Estimates, from a fitted model

Table. ML-estimated band gap energy [electron-volts].
BeAs2H4O4 | 4.73
Li2MgGe3S8 | 3.01
Gd0.98Eu0.01Tb0.01Ga0.02Al0.98O3 (Pnma, no. 62) | 7.07
Na2Sr1.92Ca0.08O3 | 4.69
Cd0.99Ag0.01Te | 1.49
Pb0.9Hg0.1Br2 | 3.31
SnBS2Br | 2.58
ZnSi0.97Ge0.03As2 | 1.81
As3KNa4Si (Pnma, no. 62) | 1.52
LiNb0.31Ta0.69O3 | 4.09
YSc2BiO6 (Pnma, no. 62) | 3.21
SrLa2ZnO5 | 4.75
Ba0.6FePb0.4O2Br | 2.22
Hf0.9Zr0.1GeO4 | 5.65
Ti0.08Sn0.92O2 | 3.91
K0.95Rb0.05Si2P3 | 1.72